Estimates, from a fitted model

Table. ML-estimated lattice constant c [nm].
Y2Ni14B5 (I41/amd) is 0.93
CoHfGe (P6̄2m) is 0.392
Br₀.₄Be₁₁.₆Mo (I4/mmm) is 0.58
Te₃Mo₂O₉ (P6₃/m) is 0.69
ZnNaCl₃ (R3̄) is 1.92
Li6I4O (R-3c) is 1.16
SmY2ClO4 (P4/mmm) is 1.05
La₃Ni₁₁.₄₂B₃.₅₈ (P6/mmm) is 0.75